These calculated values have been blurred a little, so none is exact

| compound | case | method | remark | binding energy (attraction positive) for Hf_Si(0) + K_i(-1) → Hf_Si–K_i(-1) [eV] |
|---|---|---|---|---|
| α-quartz SiO2 | Hf on Si's site next to interstitial K | approximate HSE06 | the host may rearrange around Hf_Si–K_i(-1); the host may rearrange around K_i(-1) | 1.07 |